The following values are all machine-learning estimates of the named functional's results, rather than calculations or measurements. Some random noise has been added.

In surrogate HSE06, the pair binding energy (neutral defects, positive means attraction) associated with Mg on W's site next to Sb on S's site in 2H-WS2 (P63/mmc) is about 0.74 eV.
[surrogate HSE06] The association energy (isolated defects minus complex) for neutral defects for a Ge_Si-Ti_Si pair in silicon-I is about 0.35 eV.
Result for the (V_O + Cr_Hf) complex in HfZrO4 (hafnium zirconate) (Pc, an ordered alloy), surrogate HSE06 level, binding energy E_b (neutral pair from neutral constituents, isolated defects minus complex): 3.9 eV.
With surrogate HSE06, the neutral binding energy (referenced to the two isolated neutral defects, positive if pairing is favoured) for 1L-MoS₂ containing substitutional hafnium on the Mo site and the niobium adatom as nearest neighbours is 1.29 eV.
System: the Hf₂Cu/Si(110) interface with arsenic on the Si sublattice (remark: an idealized interface); functional: surrogate r²SCAN; segregation energy (final minus initial energy as the dopant leaves the semiconductor interior for the best interface site): -1.1 eV.
